rhombohedral CuRhO2(10-14)/cubic InAs(110) heterointerface, coincidence cell 2 by ML-r²SCAN+rVV10 with HSE06 band edges → valence band offset of CuRhO2 with respect to InAs -0.47 eV
hexagonal CuAlO2(10-10)/zircon-type HfSiO4(100) heterointerface by ML-r²SCAN+rVV10 with HSE06 band edges → valence band offset of CuAlO2 with respect to HfSiO4 2.78 eV
tetragonal CdZnTe2(100) [zincblende (110)]/tetragonal PtS(101) heterointerface by ML-r²SCAN+rVV10 with HSE06 band edges → valence band offset of CdZnTe2 with respect to PtS 0.18 eV
cubic ScN(100)/apatite Ca5P3O12F(11-20) heterointerface by ML-r²SCAN+rVV10 with HSE06 band edges → valence band offset of ScN with respect to Ca5P3O12F 3.65 eV
rhombohedral LaAlO3(0001)/orthorhombic YF3(010) heterointerface by ML-r²SCAN+rVV10 with HSE06 band edges → valence band offset of LaAlO3 with respect to YF3 2.97 eV
rhombohedral ZnPdF6(01-12)/hexagonal CdSe(10-10) heterointerface by ML-r²SCAN+rVV10 with HSE06 band edges → valence band offset of ZnPdF6 with respect to CdSe -3.02 eV
pyrochlore La2Zr2O7(110)/perovskite LaRhO3(100) heterointerface by ML-r²SCAN+rVV10 with HSE06 band edges → valence band offset of La2Zr2O7 with respect to LaRhO3 -1.28 eV
hexagonal GaN(10-10)/tetragonal AgTcO4(001) heterointerface by ML-r²SCAN+rVV10 with HSE06 band edges → valence band offset of GaN with respect to AgTcO4 1.05 eV
tetragonal BaTe2(100)/trigonal Ge2As2Te5(0001) heterointerface by ML-r²SCAN+rVV10 with HSE06 band edges → valence band offset of BaTe2 with respect to Ge2As2Te5 0.32 eV
cubic ZnSe(110)/orthorhombic Sr3Sn2O7(100) heterointerface by ML-r²SCAN+rVV10 with HSE06 band edges → valence band offset of ZnSe with respect to Sr3Sn2O7 1.58 eV
cubic SiGe(110)/monoclinic TaON(100) heterointerface by ML-r²SCAN+rVV10 with HSE06 band edges → valence band offset of SiGe with respect to TaON 2.61 eV
Pnma Ca2SiO4(100) on P3221 SiO2(10-11), fit 2 by ML-r²SCAN+rVV10 with HSE06 band edges → valence band offset of Ca2SiO4 with respect to SiO2 1.61 eV
tetragonal CuBSe2(101)/cubic GaN(100) heterointerface by ML-r²SCAN+rVV10 with HSE06 band edges → valence band offset of CuBSe2 with respect to GaN 1.49 eV
P-3m1 MgBe2N2(10-11) on I4/mmm K2UO4(001) by ML-r²SCAN+rVV10 with HSE06 band edges → valence band offset of MgBe2N2 with respect to K2UO4 1.95 eV
hexagonal ZnS(0001)A [4H polytype]/trigonal La2O2Se(0001) heterointerface by ML-r²SCAN+rVV10 with HSE06 band edges → valence band offset of ZnS with respect to La2O2Se -0.66 eV
orthorhombic MgB4(001)/orthorhombic Sr2Sn(100) heterointerface by ML-r²SCAN+rVV10 with HSE06 band edges → valence band offset of MgB4 with respect to Sr2Sn 0.44 eV
cubic LiBr(100)/tetragonal TeO2(101) heterointerface by ML-r²SCAN+rVV10 with HSE06 band edges → valence band offset of LiBr with respect to TeO2 0.73 eV
cubic Sc4C3(110)/rhombohedral Bi2Te2S(0001) heterointerface by ML-r²SCAN+rVV10 with HSE06 band edges → valence band offset of Sc4C3 with respect to Bi2Te2S 1.14 eV
P-3m1 CaI2(0001) on P63/mmc BaAgP(10-12) by ML-r²SCAN+rVV10 with HSE06 band edges → valence band offset of CaI2 with respect to BaAgP -3.75 eV
F-43m BeSe(110) on P-3m1 SrMg2Sb2(0001) by ML-r²SCAN+rVV10 with HSE06 band edges → valence band offset of BeSe with respect to SrMg2Sb2 -1.93 eV
perovskite NdScO3(101)/hexagonal MoSe2(0001) heterointerface by ML-r²SCAN+rVV10 with HSE06 band edges (remark: 4f levels left out) → valence band offset of NdScO3 with respect to MoSe2 -0.81 eV
tetragonal Sr2ZnN2(001)/2H-AgAlO2(10-10) heterointerface by ML-r²SCAN+rVV10 with HSE06 band edges → valence band offset of Sr2ZnN2 with respect to AgAlO2 2.34 eV
tetragonal CuAlS2(110)/rhombohedral MoS2(0001) heterointerface by ML-r²SCAN+rVV10 with HSE06 band edges → valence band offset of CuAlS2 with respect to MoS2 -0.53 eV
loellingite FeAs2(010)/rhombohedral InGaZnO4(11-20) heterointerface by ML-r²SCAN+rVV10 with HSE06 band edges → valence band offset of FeAs2 with respect to InGaZnO4 1.69 eV